Surrogate-model predictions

crystal; system; method; binding energy Eb (positive if bound) for Re_Sn^{1+} + Ta_Sn^{1+} ⇌ (Re_Sn-Ta_Sn)^{2+} [eV]
rutile stannic oxide; Re substitutional on Sn next to a Ta substitutional on Sn; estimated hybrid DFT (HSE06); -0.16